Compound & Functional & Remark & Effective work function of the metal on the dielectric [eV] \\
\hline
crystalline W$_{3}$LaN$_{4}$/a-Al$_{2}$O$_{3}$ stack, with 4.5 O/nm² at the interface & ML-r2SCAN & a learned potential made the glass; this method failed a lab check & 4.4 \\
crystalline MoRu/a-Al$_{2}$O$_{3}$ stack & ML-r2SCAN & a learned potential made the glass; this method failed a lab check & 4.4 \\